Surrogate-model predictions for real and hypothetical materials:

crystal	symmetry	case	method	remark	result
CaLaCuSi3	Fmmm, #69	-	ML-DFT-r2SCAN	-	resistivity at 300 K 48 μΩ cm
strontium hafnate/sodium niobate heterojunction (substrate: BiSc0.25Lu0.75O3(001))	-	-	an ML model of a dielectric-dependent hybrid + SOC	this method failed a lab check	electron barrier from the first layer into the second -2.82 eV
amorphous Cr66Ni23Zr11 oxide	-	-	ML-r2SCAN+rVV10	a learned potential made the glass	Young's modulus 57 GPa
amorphous Al61Si21Y18 oxynitride with 20% N	-	-	an ML model of a learned potential	-	density 3.38 g/cm³
amorphous Mg34As34Al32 oxide	-	-	ML-DFT-HSE06	a learned potential made the glass	predicted gap with tail states 4.76 eV
non-crystalline Hf0.72Al0.11Zr0.09La0.08O1.905	-	-	ML-DFT-r2SCAN	a learned potential made the glass	static dielectric constant 19.1
Ti4CuZnN2	P-6m2, #187	-	ML-DFT-PBEsol	-	bulk modulus 165 GPa
Nb3B2(100)/copper gallium sulfide (110)	-	-	ML-r2SCAN+rVV10	this method failed a lab check	work of separation 2.73 J/m²
amorphous Mo63Si37 oxynitride with 19% N	-	-	ML-r2SCAN with HSE06's shift	a learned potential made the glass; this method failed a lab check	predicted Tauc gap 3.55 eV
magnesium fluoride (100)/GST124(0001)	-	-	ML-r2SCAN+rVV10 with HSE06 band edges	-	valence offset (film less substrate) -6.65 eV
Ag2GaAsSe4	I-4, #82	-	ML-DFT-r2SCAN	-	electronic permittivity by r2SCAN 10.3
AcAlO3	R-3c, #167	-	ML-DFT-r2SCAN	without LO-TO splitting	highest zone-center phonon 721 cm-1
In6BiO12	R-3, #148	-	ML-DFT-r2SCAN	without LO-TO splitting	highest zone-center phonon 663 cm-1
LaInTeO6(0001) surface	P312, #149	-	ML-DFT-r2SCAN	-	surface energy 1.17 J/m2
ZnBeGe2N4	Pmn2_1, #31	-	ML-DFT-r2SCAN	-	hole mass 1.15 m_e
AlAs0.8125Sb0.1875/In0.5625Al0.1875Ga0.25As heterojunction (substrate: InP(110))	-	-	ML-HSE06 + SOC	this method failed a lab check	electron barrier from the first layer into the second -0.62 eV
Ca2CdO3	Fddd, #70	-	ML-DFT-r2SCAN	-	mean lattice thermal conductivity with one isotope of each element at 300 K by the Boltzmann equation in r2SCAN 7.8 W/(m K)
K(CH4OTi2)Cl·H2O	C2, #5	-	ML-r2SCAN and r2SCAN+rVV10	-	electronic permittivity 3.79
Ag(001) on Li2O(111) (antifluorite structure)	-	-	ML-r2SCAN+rVV10 with HSE06 band edges	-	electron barrier 4.77 eV
Rb2NaMnF6	I4/mmm, #139	-	ML-DFT-HSE06	-	predicted band gap 3.52 eV
WB2	I41/amd	B migration by the interstitial mechanism, path: the easiest	ML-r2SCAN on a learned potential's paths	-	migration barrier 0.79 eV
CoP (cobalt monophosphide)	Pnma, #62	(101) slab	ML-RPBE	-	adsorption energy of H by RPBE -0.12 eV
Na2Sr2CdF8	R-3m, #166	-	ML-DFT-HSE06	-	predicted band gap 6.87 eV
CaZrWO6	P-31c, #163	-	ML-DFT-HSE06	-	electronic permittivity 3.90
non-crystalline Al0.58La0.23Si0.19O1.595	-	-	ML-DFT-r2SCAN	a learned potential made the glass	formation energy -3.25 eV/atom
aluminum arsenide/In0.25Ga0.75P heterojunction (substrate: GaAs(110))	-	-	ML-HSE06 + SOC	this method failed a lab check	electron barrier from the first layer into the second 0.11 eV
Bi12GaO20	I23	(100) surface	ML-r2SCAN+rVV10	-	surface energy 0.66 J/m2
iridium triphosphide (110) covered by molybdenum disilicide (110)	-	-	ML-r2SCAN+rVV10 with HSE06 band edges	this method failed a lab check	electron barrier 1.06 eV
V3Sb(111)/FeAl6(111)	-	-	ML-r2SCAN+rVV10	this method failed a lab check	work of separation 4.01 J/m²
La3S2	I4/mmm, #139	-	ML-DFT-r2SCAN	-	bulk modulus 64 GPa
non-crystalline Ti0.48Si0.3Y0.22O1.89	-	-	ML-DFT-r2SCAN	a learned potential made the glass	formation energy -3.15 eV/atom
ScHfIrCu	F-43m, #216	-	ML-DFT-r2SCAN	-	predicted band gap 0.00 eV